These calculated values have been blurred a little, so none is exact.

In the case of a pair made of substitutional tin and a copper interstitial in silicon, the binding energy for EF at midgap (positive if bound) from approximate DFT-HSE06 is 0.1 eV.
If you need the binding energy for N_O^-1 + Ta_Hf^0 → (N_O–Ta_Hf)^-1 (positive if bound) for N on O's site next to Ta on Hf's site in HfZrO4 (Pc, an ordered alloy), approximate PBE0 gives 0.2 eV.
Property: binding energy for B_N^-1 + O_N^+1 → (B_N–O_N)^0 (positive if bound); system: B on N's site next to O on N's site in h-BN (P63/mmc); approximate DFT-r2SCAN value: about 1.07 eV.
In this work, the binding energy for EF at the CBM (positive if bound) for a pair made of a selenium-on-sulfur substitution and a sulfur vacancy defect in molybdenite (molybdenum disulphide) (#194) (remark: Se_S–v_S(-1) has its parts in two layers) at the approximate DFT-HSE06 level is 0.07 eV.
Our approximate DFT-r2SCAN estimate of the binding energy for C_O^+6 + Nb_Zr^+1 → (C_O–Nb_Zr)^+7 (positive if bound) for a pair made of a carbon-on-oxygen substitution and a niobium-on-zirconium substitution in baddeleyite (zirconium dioxide) (remark: C_O–Nb_Zr(+7) may not be converged; C_O(+6) may not be converged) is about -1.00 eV.
For Si on Hf's site next to W on Hf's site in monoclinic HfO2 (P21/c), we find the approximate DFT-r2SCAN binding energy for Si_Hf^0 + W_Hf^0 → (Si_Hf–W_Hf)^0 (positive if bound) to be 0.1 eV.
What does approximate DFT-HSE06 give for the binding energy for EF at midgap (positive if bound) of Cd on In's site next to N on P's site in zinc-blende InP (F-43m)? -0.37 eV.
Going by approximate DFT-HSE06, the binding energy for EF at midgap (positive if bound) for a pair made of a gallium-on-aluminum substitution and a magnesium-on-aluminum substitution in aluminum nitride should be -0.09 eV.
When a pair made of a selenium vacancy defect and a selenium vacancy defect in 2H-tungsten diselenide (#194) is treated with approximate DFT-HSE06, the binding energy for Vac_Se^0 + Vac_Se^0 → (Vac_Se–Vac_Se)^0 (positive if bound) is about 0.32 eV.
The approximate PBE0 data give the binding energy for B_Si^-1 + F_O^+1 → (B_Si–F_O)^0 (positive if bound) for a pair made of a boron-on-silicon substitution and a fluorine-on-oxygen substitution in quartz (silica) (#154) as 3.35 eV.
Result for a pair made of a magnesium-on-hafnium substitution and an oxygen vacancy defect in hafnia (#29), approximate DFT-r2SCAN level, binding energy for Mg_Hf^-2 + Vac_O^+2 → (Mg_Hf–Vac_O)^0 (positive if bound): about 1.65 eV.
Modelling a pair made of a germanium-on-indium substitution and a nitrogen-on-oxygen substitution in cubic indium(III) oxide with approximate DFT-HSE06, one finds that the binding energy for Ge_In^+1 + N_O^+2 → (Ge_In–N_O)^+3 (positive if bound) is 0.65 eV.
With exchange and correlation described by approximate DFT-HSE06, the binding energy for EF at the VBM (positive if bound) for a pair made of substitutional gallium and a hydrogen interstitial in germanium is about 0.66 eV.
